ML-HSE gives TlNdSe2 (R-3m) an ion-clamped dielectric constant of 7.3. ML-r²SCAN predicts that As₇PbZn₈ (F4̄3m) has an average linear thermal expansion coefficient at 300 K of 11 ppm/K. ML-r2SCAN+rVV10 predicts that amorphous As37Sb23S24Se16 (remark: a learned potential made the glass) has an E of 20 GPa. ML-r²SCAN gives the (111) surface of Ba2AlIO6 (Fm-3m) (from the bulk band edges) an ionization energy of 4.2 eV. ML-r2SCAN with HSE06 band edges predicts that Fᵢ in CsF₂H₄N (Pnma) (remark: further charges may be stable) has a (+1/0) donor level above the valence band of 2.4 eV. ML-HSE gives TlAg2ICl6 (P1) an estimated electronic band gap of 1.4 eV. ML-r2SCAN+rVV10 gives a (100)-oriented surface of O₅Sb₂Si (Cmc2₁) an ionization energy of 7.0 eV. ML-r2SCAN with HSE06's shift gives melt-quenched amorphous silicon strontium oxynitride (Sr/(Si+Sr) = 0.11, N/(N+O) = 0.32) (remark: a learned potential made the glass; this method failed a lab check) an estimated optical gap E_opt from Tauc extrapolation of 5.4 eV.